Estimated by a model fitted to DFT

hexagonal TaB₂(101̄2) deposited on wurtzite CuI(112̄0) | ML-r²SCAN+rVV10 (remark: this method failed a lab check: work of separation) | work per unit area to separate the interface into two free surfaces: 1.57 J/m²